# Machine-learning estimates

ML-r2SCAN+rVV10 gives monolayer PdSe2 on PtTe a unrelaxed work of separation of 0.3 J/m².
ML-r2SCAN+rVV10 predicts that the single-layer BiOCl/Rh (100) interface has a unrelaxed work of separation of 0.8 J/m².
ML-r2SCAN+rVV10 predicts that the single-layer GaS/CuZn (110) interface has a unrelaxed work of separation of 0.3 J/m².
ML-r2SCAN+rVV10 gives the single-layer WSSe (Se side down)/Al (111) interface a unrelaxed work of separation of 0.4 J/m².